# ML estimates for known or invented materials

ML-HSE06 + SOC run on Ge1−xSnx (x = 0.125)/Si1−xGex (x = 0.25) heterostructure on a (001) Ge substrate (remark: this method failed a lab check) finished: barrier height for electrons going from Ge0.875Sn0.125 to Si0.75Ge0.25 = -0.5 eV
ML-r2SCAN+rVV10 with HSE06 band edges run on ScPd3(111) [Pm-3m] on top of SiO2(10-10) [P3_221], lattice match 3 (remark: this method failed a lab check) finished: ΦBn = 3.8 eV
ML-r²SCAN run on Hf2MnCrCu4Rh (R3m), (11-20) surface finished: γ_surf = 2.0 J/m^2
ML-r²SCAN run on amorphous Ca0.48La0.37Ti0.15 (remark: a learned potential made the glass) finished: gravimetric density = 3.5 g cm⁻³